Estimated by a model fitted to DFT

Formula & Method & Remark & Separation work [J/m²] \\
\hline
niobium diselenide (0001) (P6$_{3}$/mmc)/uranium trioxide (100) (Pm$\bar{3}$m) & ML-predicted r2SCAN+rVV10 & this method failed a lab check: work of separation & 0.29 \\